# Learned estimates of DFT results (not calculations)

MgHg2ZnTe4(001) slab (space group I-42m) / ML-r2SCAN+rVV10 / E_vac − E_VBM 5.5 eV